Surrogate-model predictions

cubic barium sulfide (100) on half-Heusler YNiSb(100)
functional: ML-r²SCAN+rVV10
work per unit area to separate the interface into two free surfaces: 1.4 J/m2

WC-type molybdenum phosphide (0001) on orthorhombic ScAlN₂(010) [wurtzite (10-10)]
functional: ML-r²SCAN+rVV10
remark: this method failed a lab check: work of separation
work per unit area to separate the interface into two free surfaces: 2.49 J/m2

tetragonal manganese aluminum (001) on spinel cobalt(II,III) oxide (100)
functional: ML-r²SCAN+rVV10
remark: this method failed a lab check: work of separation
work per unit area to separate the interface into two free surfaces: 3.53 J/m2

Cu(111) on HfO2(110) (polar orthorhombic hafnia structure)
functional: ML-r²SCAN+rVV10
remark: this method failed a lab check: a work of adhesion's change between two substrates
reversible work per unit area to separate the interface into two free surfaces: 1.36 J/m2

AlB2-type ytterbium disilicide (11-20) on tetragonal tin dioxide (110)
functional: ML-r²SCAN+rVV10
remark: this method failed a lab check: work of separation
work per unit area to separate the interface into two free surfaces: 1.75 J/m2

cubic ZrIr₃(110) on hexagonal scandium diboride (10-11)
functional: ML-r²SCAN+rVV10
work per unit area to separate the interface into two free surfaces: 4.62 J/m2

rhombohedral PtTe(0001) on α-V₂C(010)
functional: ML-r²SCAN+rVV10
work per unit area to separate the interface into two free surfaces: 2.01 J/m2

cubic calcium sulfide (100) on rhombohedral RbSmS₂(10-11)
functional: ML-r²SCAN+rVV10
work per unit area to separate the interface into two free surfaces: 0.34 J/m2

Pnma ZrGe(010) on I-42d AgGaSe2(101)
functional: ML-r²SCAN+rVV10
remark: this method failed a lab check: work of separation
work per unit area to separate the interface into two free surfaces: 1.48 J/m2

P-3m1 Ti2O(0001) on Pm-3m ZrRu(111)
functional: ML-r²SCAN+rVV10
work per unit area to separate the interface into two free surfaces: 4.96 J/m2

P-6m2 NbN(10-10) on Fm-3m Li2S(110)
functional: ML-r²SCAN+rVV10
remark: this method failed a lab check: work of separation
work per unit area to separate the interface into two free surfaces: 0.71 J/m2

interface between vanadium(110) and barium fluoride (110)
functional: ML-r²SCAN+rVV10
remark: this method failed a lab check: a work of adhesion's change between two substrates
reversible work per unit area to separate the interface into two free surfaces: 0.69 J/m2

Im-3m V(110) on P63mc GaN(10-10)
functional: ML-r²SCAN+rVV10
remark: this method failed a lab check: work of separation
work per unit area to separate the interface into two free surfaces: 3.41 J/m2

Pm-3m ScPt(111) on F-43m CdTe(111)A
functional: ML-r²SCAN+rVV10
remark: this method failed a lab check: work of separation
work per unit area to separate the interface into two free surfaces: 1.66 J/m2

tetragonal Ti₅Si₄(101) on tetragonal manganese(II) fluoride (110)
functional: ML-r²SCAN+rVV10
remark: this method failed a lab check: work of separation
work per unit area to separate the interface into two free surfaces: 1.63 J/m2

tetragonal zirconium trialuminide (001) on cubic tantalum carbide (100)
functional: ML-r²SCAN+rVV10
work per unit area to separate the interface into two free surfaces: 2.07 J/m2